Estimated by a model fitted to DFT

P42/mnm MoO2(100) on F-43m BeTe(110); surrogate r²SCAN+rVV10 (remark: this method failed a lab check: work of separation); interfacial work of separation 0.8 J/m2
film of I4/mmm MoSi2(001) on I-42d CuPN2(101); surrogate r²SCAN+rVV10 (remark: this method failed a lab check: work of separation); interfacial work of separation 2.8 J/m2